Machine-learning estimates for possibly hypothetical materials (not calculations):

an ML model of a dielectric-dependent hybrid + SOC predicts that β-In0.5Ga1.5O3/β-Al0.25In0.25Ga1.5O3 on β-Ga2O3(001) (remark: this method failed a lab check) has a conduction band offset ΔE_c (positive if lower in the first layer) of 0.35 eV.
an ML model of a dielectric-dependent hybrid + SOC gives a β-(Al0.75Ga0.25)2O3/β-Al0.75In0.5Ga0.75O3 heterostructure, (010) orientation, at the in-plane lattice constant of β-Al0.75Ga1.25O3 (remark: this method failed a lab check) a conduction band offset ΔE_c (positive if lower in the first layer) of -1.67 eV.
an ML model of a dielectric-dependent hybrid + SOC predicts that a β-(Al0.75In0.25)2O3/β-Al1.25In0.25Ga0.5O3 heterostructure, (010) orientation, at the in-plane lattice constant of β-Al0.25Ga1.75O3 (remark: this method failed a lab check) has a conduction band offset ΔE_c (positive if lower in the first layer) of -0.05 eV.
an ML model of a dielectric-dependent hybrid + SOC predicts that La0.5Y0.5Al0.5In0.5O3/KTa0.75Sb0.25O3 on NdGaO3(001) (remark: this method failed a lab check) has a conduction band offset ΔE_c (positive if lower in the first layer) of -2.40 eV.
an ML model of a dielectric-dependent hybrid + SOC gives a La0.5Y0.5ScO3/Y0.5Bi0.5Al0.25Sc0.75O3 heterostructure, (001) orientation, at the in-plane lattice constant of LSAT (remark: this method failed a lab check) a conduction band offset ΔE_c (positive if lower in the first layer) of -1.31 eV.
an ML model of a dielectric-dependent hybrid + SOC gives a Sr0.5Pb0.5Zr0.75Sn0.25O3/LaSc0.75In0.25O3 heterostructure, (001) orientation, at the in-plane lattice constant of NdScO3 (remark: this method failed a lab check) a conduction band offset ΔE_c (positive if lower in the first layer) of 1.52 eV.
an ML model of a dielectric-dependent hybrid + SOC predicts that a β-(Al0.625Ga0.375)2O3/β-(Al0.75Ga0.25)2O3 heterostructure, (001) orientation, at the in-plane lattice constant of β-Ga2O3 (remark: this method failed a lab check) has a conduction band offset ΔE_c (positive if lower in the first layer) of 0.16 eV.
an ML model of a dielectric-dependent hybrid + SOC predicts that a SrSnO3/SrZrO3 heterostructure, (001) orientation, at the in-plane lattice constant of KTa0.5Nb0.5O3 (remark: this method failed a lab check) has a conduction band offset ΔE_c (positive if lower in the first layer) of 1.66 eV.
an ML model of a dielectric-dependent hybrid + SOC gives a Ba0.5Sr0.5TiO3/KTaO3 heterostructure, (001) orientation, at the in-plane lattice constant of PbSnO3 (remark: this method failed a lab check) a conduction band offset ΔE_c (positive if lower in the first layer) of 0.17 eV.
an ML model of a dielectric-dependent hybrid + SOC gives a NaNbO3/Ba0.5Pb0.5Zr0.75Ge0.25O3 heterostructure, (001) orientation, at the in-plane lattice constant of AgTaO3 (remark: this method failed a lab check) a conduction band offset ΔE_c (positive if lower in the first layer) of 1.57 eV.
an ML model of a dielectric-dependent hybrid + SOC gives a β-(Al0.625Ga0.375)2O3/β-(Al0.25Ga0.75)2O3 heterostructure, (−201) orientation, at the in-plane lattice constant of β-Ga2O3 (remark: this method failed a lab check) a conduction band offset ΔE_c (positive if lower in the first layer) of -0.70 eV.
an ML model of a dielectric-dependent hybrid + SOC gives a SrTiO3/LaAl0.25Y0.75O3 heterostructure, (001) orientation, at the in-plane lattice constant of KTaO3 (remark: this method failed a lab check) a conduction band offset ΔE_c (positive if lower in the first layer) of 3.07 eV.
an ML model of a dielectric-dependent hybrid + SOC predicts that K0.5Na0.5TaO3/KNb0.5Sb0.5O3 on Ba0.5Pb0.5TiO3(001) (remark: this method failed a lab check) has a conduction band offset ΔE_c (positive if lower in the first layer) of 0.48 eV.
an ML model of a dielectric-dependent hybrid + SOC predicts that β-Al0.75Ga1.25O3/β-Al0.75In0.5Ga0.75O3 on β-Al0.25Ga1.75O3(010) (remark: this method failed a lab check) has a conduction band offset ΔE_c (positive if lower in the first layer) of -0.87 eV.
an ML model of a dielectric-dependent hybrid + SOC gives β-In0.25Ga1.75O3/β-In0.5Ga1.5O3 on β-Al0.75In0.25GaO3(001) (remark: this method failed a lab check) a conduction band offset ΔE_c (positive if lower in the first layer) of -0.18 eV.
an ML model of a dielectric-dependent hybrid + SOC predicts that a β-(Al0.75Ga0.25)2O3/β-(In0.125Ga0.875)2O3 heterostructure, (010) orientation, at the in-plane lattice constant of β-Ga2O3 (remark: this method failed a lab check) has a conduction band offset ΔE_c (positive if lower in the first layer) of -1.69 eV.
an ML model of a dielectric-dependent hybrid + SOC predicts that a SrTiO3/BiAl0.75Sc0.25O3 heterostructure, (001) orientation, at the in-plane lattice constant of SrGeO3 (remark: this method failed a lab check) has a conduction band offset ΔE_c (positive if lower in the first layer) of 0.26 eV.
an ML model of a dielectric-dependent hybrid + SOC gives a SrHfO3/LaScO3 heterostructure, (001) orientation, at the in-plane lattice constant of BiScO3 (remark: this method failed a lab check) a conduction band offset ΔE_c (positive if lower in the first layer) of 0.30 eV.
an ML model of a dielectric-dependent hybrid + SOC gives a β-Al0.75In0.25GaO3/β-Al1.25In0.25Ga0.5O3 heterostructure, (010) orientation, at the in-plane lattice constant of β-In0.25Ga1.75O3 (remark: this method failed a lab check) a conduction band offset ΔE_c (positive if lower in the first layer) of 0.22 eV.
an ML model of a dielectric-dependent hybrid + SOC predicts that a β-Ga2O3/β-AlIn0.25Ga0.75O3 heterostructure, (010) orientation, at the in-plane lattice constant of β-Al0.25In0.5Ga1.25O3 (remark: this method failed a lab check) has a conduction band offset ΔE_c (positive if lower in the first layer) of 0.62 eV.
an ML model of a dielectric-dependent hybrid + SOC gives a NaTaO3/La0.5Y0.5Ga0.5Sc0.5O3 heterostructure, (001) orientation, at the in-plane lattice constant of K0.5Na0.5Nb0.5Sb0.5O3 (remark: this method failed a lab check) a conduction band offset ΔE_c (positive if lower in the first layer) of 2.57 eV.
an ML model of a dielectric-dependent hybrid + SOC predicts that a β-Al0.5In0.25Ga1.25O3/β-(In0.25Ga0.75)2O3 heterostructure, (−201) orientation, at the in-plane lattice constant of β-Al0.5In0.5GaO3 (remark: this method failed a lab check) has a conduction band offset ΔE_c (positive if lower in the first layer) of -0.33 eV.
an ML model of a dielectric-dependent hybrid + SOC gives a PbHfO3/BaHf0.75Sn0.25O3 heterostructure, (001) orientation, at the in-plane lattice constant of SrTiO3 (remark: this method failed a lab check) a conduction band offset ΔE_c (positive if lower in the first layer) of 1.92 eV.
an ML model of a dielectric-dependent hybrid + SOC gives a β-Al0.5In0.5GaO3/β-Al1.25In0.5Ga0.25O3 heterostructure, (001) orientation, at the in-plane lattice constant of β-Al0.5In0.25Ga1.25O3 (remark: this method failed a lab check) a conduction band offset ΔE_c (positive if lower in the first layer) of 0.46 eV.
an ML model of a dielectric-dependent hybrid + SOC predicts that β-AlGaO3/β-Al0.5In0.25Ga1.25O3 on β-Al0.5Ga1.5O3(010) (remark: this method failed a lab check) has a conduction band offset ΔE_c (positive if lower in the first layer) of -0.92 eV.
an ML model of a dielectric-dependent hybrid + SOC gives PbHf0.75Ti0.25O3/LaYO3 on PbSnO3(001) (remark: this method failed a lab check) a conduction band offset ΔE_c (positive if lower in the first layer) of 2.81 eV.
an ML model of a dielectric-dependent hybrid + SOC predicts that an AgNbO3/YInO3 heterostructure, (001) orientation, at the in-plane lattice constant of BaTiO3 (remark: this method failed a lab check) has a conduction band offset ΔE_c (positive if lower in the first layer) of 1.89 eV.
an ML model of a dielectric-dependent hybrid + SOC predicts that a PbZr0.25Hf0.75O3/Ba0.5Ca0.5Sn0.75Ti0.25O3 heterostructure, (001) orientation, at the in-plane lattice constant of PbSnO3 (remark: this method failed a lab check) has a conduction band offset ΔE_c (positive if lower in the first layer) of 0.06 eV.
an ML model of a dielectric-dependent hybrid + SOC predicts that a SrZr0.75Sn0.25O3/YGaO3 heterostructure, (001) orientation, at the in-plane lattice constant of Sr0.5Pb0.5Hf0.25Sn0.75O3 (remark: this method failed a lab check) has a conduction band offset ΔE_c (positive if lower in the first layer) of -0.42 eV.
an ML model of a dielectric-dependent hybrid + SOC predicts that a β-Al0.75In0.5Ga0.75O3/β-(Al0.75In0.25)2O3 heterostructure, (−201) orientation, at the in-plane lattice constant of β-AlGaO3 (remark: this method failed a lab check) has a conduction band offset ΔE_c (positive if lower in the first layer) of 0.84 eV.
an ML model of a dielectric-dependent hybrid + SOC predicts that a CaSnO3/Sr0.5Pb0.5HfO3 heterostructure, (001) orientation, at the in-plane lattice constant of YLuO3 (remark: this method failed a lab check) has a conduction band offset ΔE_c (positive if lower in the first layer) of 1.01 eV.
an ML model of a dielectric-dependent hybrid + SOC predicts that a Ba0.5Sr0.5Ti0.5Ge0.5O3/Ba0.5Ca0.5SnO3 heterostructure, (001) orientation, at the in-plane lattice constant of CaTiO3 (remark: this method failed a lab check) has a conduction band offset ΔE_c (positive if lower in the first layer) of -0.93 eV.